amorphous Nb93P7 oxide by ML-r2SCAN with HSE06's shift (remark: a learned potential made the glass; this method failed a lab check) → estimated Tauc gap 4.1 eV
amorphous Al67Ge33 oxide by ML-r2SCAN with HSE06's shift (remark: a learned potential made the glass; this method failed a lab check) → estimated Tauc gap 4.7 eV